Rh(111) deposited on Li3PO4(010) / ML-r2SCAN+rVV10 with HSE06 band edges / electron barrier height 4.51 eV
Ir(001) deposited on BeAl2O4(101) / ML-r2SCAN+rVV10 with HSE06 band edges / electron barrier height 4.94 eV
RuAl(110) on ZnF2(110) (rutile structure) / ML-r2SCAN+rVV10 with HSE06 band edges / electron barrier height 1.46 eV
Os(0001) deposited on ZnWO4(010) / ML-r2SCAN+rVV10 with HSE06 band edges / electron barrier height 0.61 eV
Zn(0001) on ScPO4(100) (zircon structure) / ML-r2SCAN+rVV10 with HSE06 band edges / electron barrier height 1.70 eV
Ni(111) on SnO2-ended BaSnO3(001) (cubic perovskite structure) / ML-r2SCAN+rVV10 with HSE06 band edges / electron barrier height 0.05 eV
Cd(0001) on LiYF4(112) (scheelite structure) / ML-r2SCAN+rVV10 with HSE06 band edges / electron barrier height 3.64 eV
Re(0001) on LiCl(001) (rock salt structure) / ML-r2SCAN+rVV10 with HSE06 band edges / electron barrier height 3.89 eV
Al(111) deposited on YTaO4(010) / ML-r2SCAN+rVV10 with HSE06 band edges / electron barrier height 0.71 eV
Al(111) deposited on LiTaO3(10−10) / ML-r2SCAN+rVV10 with HSE06 band edges / electron barrier height 0.71 eV
Ni(001) deposited on SrF2(110) / ML-r2SCAN+rVV10 with HSE06 band edges / electron barrier height 3.69 eV
Co(0001) deposited on CaCO3(10−14) / ML-r2SCAN+rVV10 with HSE06 band edges / electron barrier height 3.64 eV
In(101) on LiGaO2(100) (β-NaFeO2 structure) / ML-r2SCAN+rVV10 with HSE06 band edges / electron barrier height 1.55 eV
In(101) deposited on La2O3(0001) / ML-r2SCAN+rVV10 with HSE06 band edges / electron barrier height 1.86 eV
Au(001) deposited on Li2O(111) / ML-r2SCAN+rVV10 with HSE06 band edges / electron barrier height 5.16 eV
Co(0001) on SnO2(110) (rutile structure) / ML-r2SCAN+rVV10 with HSE06 band edges / electron barrier height -0.17 eV